These calculated values have been blurred a little, so none is exact.

Question: For a substitutional bismuth impurity neighboring a substitutional tin impurity in α-Ge, what is the complex binding energy (Bi_Ge^{+} + Sn_Ge^{0} ⇌ (Bi_Ge–Sn_Ge)^{+}, > 0 is attractive) in approximate DFT-r2SCAN? Answer: 0.3 eV.
Result for a calcium dopant on a gallium site neighboring a nitrogen vacancy defect in wurtzite GaN, approximate DFT-HSE06 level, complex binding energy (Ca_Ga^{0} + Vac_N^{+} ⇌ (Ca_Ga–Vac_N)^{+}, > 0 is attractive): 1.35 eV.
At the approximate DFT-HSE06 level, the complex binding energy (Cd_In^{-} + O_P^{+} ⇌ (Cd_In–O_P)^{0}, > 0 is attractive) for a cadmium dopant on an indium site neighboring an oxygen dopant on a phosphorus site in cubic InP (F-43m, #216) is 1.37 eV.
In this work, the complex binding energy (B_Si^{-} + vanadium_Si^{0} ⇌ (B_Si–vanadium_Si)^{-}, > 0 is attractive) for a boron dopant on a silicon site neighboring a vanadium dopant on a silicon site in 4H-CSi (P6_3mc, #186) at the approximate DFT-r2SCAN level is -0.3 eV.
The complex binding energy (F_O^{+} + H_i^{-} ⇌ (F_O–H_i)^{0}, > 0 is attractive) obtained with approximate DFT-r2SCAN for a fluorine dopant on an oxygen site neighboring the hydrogen interstitial in rock-salt MgO is 2.18 eV.
Estimated complex binding energy (C_i^{+} + C_i^{+} ⇌ (C_i–C_i)^{2+}, > 0 is attractive) for the carbon self-interstitial neighboring the carbon self-interstitial in 4H-CSi (approximate DFT-r2SCAN): about 2.79 eV.
Approximate PBE0 puts the complex binding energy (C_O^{5+} + F_i^{-} ⇌ (C_O–F_i)^{4+}, > 0 is attractive) for a carbon dopant on an oxygen site neighboring the fluorine interstitial in monoclinic O2Zr (remark: C_O–F_i(+4) can rearrange into a lower defect; C_O–F_i can rearrange into a lower defect; F_i can rearrange into a lower defect) at about 2.64 eV.
Estimated complex binding energy (Vac_Si^{0} + H_i^{+} ⇌ (Vac_Si–H_i)^{+}, > 0 is attractive) for a silicon vacancy defect neighboring the hydrogen interstitial in zircon (O4SiZr) (remark: the host may rearrange around v_Si–H_i(+1); v_Si(0) can rearrange into a lower defect; the host may rearrange around v_Si(0); v_Si can rearrange into a lower defect) (approximate DFT-r2SCAN): 2.00 eV.
Using approximate DFT-HSE06, we find that the complex binding energy (B_Ga^{0} + Fe_Ga^{0} ⇌ (B_Ga–Fe_Ga)^{0}, > 0 is attractive) for B on Ga's site next to Fe on Ga's site in wurtzite GaN (P63mc) is about 0.49 eV.
Approximate DFT-HSE06 | a fluorine dopant on an oxygen site neighboring a nitrogen dopant on an oxygen site in bixbyite O3Sc2 (remark: the host may rearrange around F_O–N_O(+5)) | complex binding energy (F_O^{+} + N_O^{4+} ⇌ (F_O–N_O)^{5+}, > 0 is attractive) | -1.6 eV
Approximate DFT-HSE06 predicts the complex binding energy (Fermi level in the middle of the gap, > 0 is attractive) for a magnesium dopant on a gallium site neighboring a silicon dopant on a gallium site in zinc-blende GaP to be 0.39 eV.
Here the complex binding energy (Se_P^{+} + Vac_In^{3-} ⇌ (Se_P–Vac_In)^{2-}, > 0 is attractive) for a selenium dopant on a phosphorus site neighboring an indium vacancy defect in zinc-blende InP (F-43m, #216) (remark: Se_P–v_In can rearrange into a lower defect; v_In can rearrange into a lower defect) is given by approximate DFT-r2SCAN as about 1.2 eV.
[approximate DFT-HSE06] The complex binding energy (Fermi level at the conduction band minimum, > 0 is attractive) for a carbon dopant on a gallium site neighboring a lithium dopant on a gallium site in wurtzite GaN (P6_3mc, #186) is about 1.2 eV.
Note that the approximate PBE0 complex binding energy (P_Si^{-} + P_Si^{+} ⇌ (P_Si–P_Si)^{0}, > 0 is attractive) for P on Si's site next to P on Si's site in beta-Si3N4 (P63/m) is 1.7 eV.
When a calcium dopant on an aluminum site neighboring an yttrium dopant on an aluminum site in wurtzite AlN is treated with approximate DFT-r2SCAN, the complex binding energy (Ca_Al^{0} + Y_Al^{0} ⇌ (Ca_Al–Y_Al)^{0}, > 0 is attractive) is -0.27 eV.
